README: all listed values are machine-learned estimates of what the stated method would give and should not be cited as calculations or measurements. Some random noise has been added.

Using ML-estimated HSE06, we find that the capture energy (drop in energy on adding one neutral interstitial to the neutral cluster) for the Cl_i defect bound to the Mg4V complex in germanium is 5.6 eV.
System: an interstitial Ru atom at the interface of Ge(110) with an overlayer of YSi (remark: an idealized interface); functional: ML-estimated r2SCAN; segregation energy (minimum dopant energy over interface sites minus its energy within the semiconductor): -2.6 eV.
Using ML-estimated HSE06, we find that the binding energy (drop in energy from two distant neutral defects to one neutral pair) for Bi occupying one Si site and the Se-on-Si substitution side by side in SiGe, ordered as zinc blende (the real alloy is random) is 0.7 eV.
Q: What is the ML-estimated HSE06 binding energy for a complex of the Sr_Ge substitutional defect and F on the O sublattice at nearest-neighbour separation in GeO2 (P3121) (remark: all defects neutral)? A: 5.7 eV.
Checked the ML-estimated HSE06 binding energy (cost of moving the two defects far apart, all species neutral) for the C_Zn substitutional defect directly beside the Nb-on-Zn substitution in ZnSe and got 1.4 eV.
In the case of the Ta(110)/N-ended Ta2N(-12-11) (ε-Fe2N structure) stack with an amount of N equivalent to 0.23 ML between the layers (remark: this method has passed no lab check, and failed one on pairs that react), the relaxed work of adhesion from ML-estimated r2SCAN+rVV10 is 4.2 J/m2.
Checked the ML-estimated r2SCAN+rVV10 relaxed work of separation for NaF(001) (rock salt structure) covered first with 6.4e14 atoms/cm² of N and then with V(110) (remark: this method failed a lab check: a work of adhesion's change between two substrates) and got 0.82 J/m2.
Density functional theory with ML-estimated HSE06 puts the binding energy (neutral pair relative to its separate neutral parts, positive if bound) for Ga occupying one Si site as a nearest neighbour of one Pd atom in an interstitial position in SiGe (F-43m) at 1.3 eV.
For the Hf3Ge2/Si(001) heterointerface hosting Na at an interstitial site (remark: an idealized interface), the segregation energy (final minus initial energy as the dopant leaves the semiconductor interior for the best interface site) expected from ML-estimated r2SCAN is -0.9 eV.
At the ML-estimated HSE06 level, the defect-pair binding energy (all species neutral, positive for attraction) for zinc-blende GaAs containing F at an interstitial site and an interstitial Zn atom as nearest neighbours is 1.4 eV.
